Estimated by a model fitted to DFT

According to ML-r2SCAN+rVV10, tetragonal CuAl2(211)/TaN(10-11) (P-6m2) has a W_sep of 3.59 J/m^2. According to ML-r2SCAN+rVV10, hexagonal GaN(11-20)/cubic Cu3NbS4(110) has a W_sep of 0.86 J/m^2. According to ML-r2SCAN+rVV10, D0a Cu3Al(100)/hexagonal Sr(10-10) has a W_sep of 1.82 J/m^2. At the ML-r2SCAN+rVV10 level, cubic Ba3SnO(100)/cubic MgPd(100) shows a W_sep of 2.11 J/m^2.